Learned estimates of DFT results for known or invented materials (not first-principles results).

Task: estimate the ML-DFT (r2SCAN) result for tetragonal Ag3MgLa2Si4 in #115.
Answer: imaginary part of the interband dielectric function at 1.5 eV 18.6

Task: estimate the ML-DFT (r2SCAN) result for LaIr5Mn2 in Immm.
Answer: imaginary part of the interband dielectric function at 1.5 eV 38.0

Q: What does ML-r2SCAN+rVV10 give for orthorhombic MnEuFrSe3 in #63?
A: The imaginary part of the interband dielectric function at 1.5 eV is 1.09.

Task: estimate the ML-DFT (r2SCAN) result for orthorhombic CrErSi in #62.
Answer: imaginary part of the interband dielectric function at 1.5 eV 19.1